Calculated results with some random noise added

formula  space group  system  theory  association energy (positive = bound) for EF = Ev + Eg/2 [eV]
monoclinic hafnium dioxide  P21/c  O monovacancy paired with a substitutional In impurity at the Hf site (V_O–In_Hf)  approximate HSE06  1.27